Estimates, from a fitted model

For each compound: ML-estimated shear modulus [GPa]; ML-estimated formation enthalpy [eV/atom]; ML-estimated heat conductivity [W/(m K)]; ML-estimated θ_D [K]
Ba0.1Fe2Sn0.4Ge0.49Bi0.01, 44.8, -0.08, 6.8, 310
Mg2Si0.39Pb0.01Sb0.3Ge0.3, 40.7, -0.34, 2.7, 430
MoCoCe, 30.8, -0.16, 7.5, 210
VGe2, 107, -0.17, 10, 490
Sb0.25As0.75 [#225], 33.7, -0.01, 14, 250
praseodymium dititanate, 82, -3.62, 1.8, 500
Na7S4I3O26, 17.1, -1.39, 1.3, 330
CaTiS3, 34.4, -1.80, 1.0, 370